# Neural-network predictions for real and hypothetical materials (not first-principles results)

Task: estimate the ML-r2SCAN+rVV10 result for R-3c IrF3(01-12) on I41/a CaWO4(101), fit 2.
Answer: closest atomic contact across the interface 1.9 angstrom

Q: What does ML-DFT (r2SCAN) give for Y3InN in Cmcm?
A: The imaginary part of the dielectric constant due to interband transitions at 5 eV is 6.7.